Surrogate-model predictions

Within ML-estimated r2SCAN+rVV10, B2 TiTc (110) with a cubic LaTe (100) overlayer is found to have an interfacial work of separation of 2.18 J m⁻².

Within ML-estimated r2SCAN+rVV10, hexagonal LaSeF (10$\bar{1}$2) with a hexagonal SrAgP (10$\bar{1}$2) overlayer is found to have an interfacial work of separation of 1.58 J m⁻².

tetragonal AgLaOS (001) with a hexagonal Mg (0001) overlayer was studied in ML-estimated r2SCAN+rVV10 (remark: this method failed a lab check: work of separation), where its interfacial work of separation equals 1.8 J m⁻².

Within ML-estimated r2SCAN+rVV10, orthorhombic InGaN$_2$ (110) [wurtzite (10-10)] with a hexagonal ZrNi$_3$ (10$\bar{1}$0) overlayer (remark: this method failed a lab check: work of separation) is found to have an interfacial work of separation of 2.62 J m⁻².

Pm-3m SrMg(111) on P4/nmm LaOF(100) was studied in ML-estimated r2SCAN+rVV10 (remark: this method failed a lab check: work of separation), where its interfacial work of separation equals 0.98 J m⁻².

Within ML-estimated r2SCAN+rVV10, Fm-3m Li3Sb(110) on Ibam Ba2ZnAs2(010) is found to have an interfacial work of separation of 0.56 J m⁻².

Within ML-estimated r2SCAN+rVV10, tetragonal Cr$_5$B$_3$ (001) with a tetragonal W$_2$B (001) overlayer is found to have an interfacial work of separation of 7.76 J m⁻².

Within ML-estimated r2SCAN+rVV10, P63/mmc Sc2O2S(0001) on Pm-3m BaZrO3(100) is found to have an interfacial work of separation of 1.25 J m⁻².

Ca(111) on TaN(11−20) (ε-TaN structure) was studied in ML-estimated r2SCAN+rVV10 (remark: this method has passed no lab check, and failed one on pairs that react), where its interfacial work of separation equals 2.22 J m⁻².

tetragonal AgGaS$_2$ (101) with a tetragonal ZrAl$_3$ (001) overlayer was studied in ML-estimated r2SCAN+rVV10 (remark: this method failed a lab check: work of separation), where its interfacial work of separation equals 1.74 J m⁻².

cubic NdSe (100) with a TaN (10$\bar{1}$0) (P$\bar{6}$m2) overlayer was studied in ML-estimated r2SCAN+rVV10, where its interfacial work of separation equals 2.03 J m⁻².

Fd-3m MgCu2(111) on P63/mmc V2GaC(0001) was studied in ML-estimated r2SCAN+rVV10, where its interfacial work of separation equals 4.28 J m⁻².

Within ML-estimated r2SCAN+rVV10, Cmc21 Al4CO4(110) on P42/mnm MgF2(100) is found to have an interfacial work of separation of 0.99 J m⁻².

Within ML-estimated r2SCAN+rVV10, P63/mmc Hf2S(10-10) on P63/mmc InGaO3(0001) (remark: this method failed a lab check: work of separation) is found to have an interfacial work of separation of 2.68 J m⁻².

Within ML-estimated r2SCAN+rVV10, Cmcm CaTi2O4(001) on P42/mnm ZnSb2O6(100) (remark: this method failed a lab check: work of separation) is found to have an interfacial work of separation of 3.16 J m⁻².

Within ML-estimated r2SCAN+rVV10, P42/mnm IrO2(100) on Imma BaAg2(112) is found to have an interfacial work of separation of 2.72 J m⁻².

Pnma BeAl2O4(101) on R-3 MnTiO3(01-12) was studied in ML-estimated r2SCAN+rVV10, where its interfacial work of separation equals 2.15 J m⁻².

Ag (001)/PbF$_2$ (111) (fluorite type) was studied in ML-estimated r2SCAN+rVV10 (remark: this method failed a lab check: a work of adhesion's change between two substrates), where its interfacial work of separation equals 0.58 J m⁻².

Within ML-estimated r2SCAN+rVV10, tetragonal Zr$_3$Ge (100) with a hexagonal Ru (10$\bar{1}$0) overlayer is found to have an interfacial work of separation of 4.79 J m⁻².

orthorhombic Ba$_2$ZnBi$_2$ (110) with a hexagonal SrIn$_2$P$_2$ (0001) overlayer was studied in ML-estimated r2SCAN+rVV10, where its interfacial work of separation equals 1.03 J m⁻².

trigonal CaSb$_2$O$_6$ (10$\bar{1}$1) with an orthorhombic NiGe (001) overlayer was studied in ML-estimated r2SCAN+rVV10 (remark: this method failed a lab check: work of separation), where its interfacial work of separation equals 1.4 J m⁻².

Within ML-estimated r2SCAN+rVV10, Pnma PtSi(011) on R-3m RbDyS2(11-20) (remark: this method failed a lab check: work of separation) is found to have an interfacial work of separation of 1.18 J m⁻².

Within ML-estimated r2SCAN+rVV10, cubic CaTe (100) with an orthorhombic PtO$_2$ (010) overlayer is found to have an interfacial work of separation of 1.48 J m⁻².

Within ML-estimated r2SCAN+rVV10, P63/mmc Pt2B(10-10) on R3m CsGeI3(11-20) (remark: this method failed a lab check: work of separation) is found to have an interfacial work of separation of 0.51 J m⁻².

Within ML-estimated r2SCAN+rVV10, fcc Cu (110) with a C15 LuIr$_2$ (110) overlayer is found to have an interfacial work of separation of 4.51 J m⁻².

P4/mbm YB4(100) on I4/m Ga2Te5(100) was studied in ML-estimated r2SCAN+rVV10 (remark: this method failed a lab check: work of separation), where its interfacial work of separation equals 1.67 J m⁻².

MoSi2-type OsAl$_2$ (101) with an orthorhombic Hf$_3$AlN (010) overlayer was studied in ML-estimated r2SCAN+rVV10 (remark: this method failed a lab check: work of separation), where its interfacial work of separation equals 5.18 J m⁻².

Within ML-estimated r2SCAN+rVV10, F-43m GaAs(110) on Cmc21 BaMgF4(010) is found to have an interfacial work of separation of 0.59 J m⁻².

body-centered tetragonal In (001) with an orthorhombic AuSn$_4$ (110) overlayer was studied in ML-estimated r2SCAN+rVV10, where its interfacial work of separation equals 0.95 J m⁻².

Within ML-estimated r2SCAN+rVV10, I4/mmm Mn2Au(001) on P42/mnm RuIn3(001) (remark: this method failed a lab check: work of separation) is found to have an interfacial work of separation of 2.47 J m⁻².

Within ML-estimated r2SCAN+rVV10, Ru (0001)/WO$_2$ (111) (tugarinovite type) (remark: this method has passed no lab check, and failed one on pairs that react) is found to have an interfacial work of separation of 2.82 J m⁻².

Within ML-estimated r2SCAN+rVV10, orthorhombic TiSi (001) with a cubic LuMg (110) overlayer is found to have an interfacial work of separation of 2.51 J m⁻².